rhombohedral CdGa4As4Se (R3m, no. 160), Bi_{Se} center; ML-HSE06 (remark: further charges may be stable); (0/-) level relative to the valence band maximum: 0.40 eV